1. YFeRh2C (P4/mmm): ML-r²SCAN average elastic wave velocity vm 3.38 km s⁻¹
2. Y₂IrCu (P1): ML-r²SCAN average elastic wave velocity vm 2.10 km s⁻¹